1. WFeBi2 (P4/nmm): ML-r²SCAN hydrostatic bulk modulus 41 GPa
2. TiV₂Ni (P4mm): ML-r²SCAN Re(ε) at 633 nm -5